Machine-learning estimates, not calculations

ferroelectric orthorhombic HfO₂, As_Hf–Oᵢ complex
functional: estimated HSE06 hybrid DFT
Eb for neutral defects (positive if bound): 1.43 eV

corundum (Al₂O₃), Sn_Al–Zr_Al complex
functional: estimated HSE06 hybrid DFT
Eb for Sn_Al (q = -1) + Zr_Al (q = +1) → (Sn_Al–Zr_Al) (q = 0) (positive if bound): 1.63 eV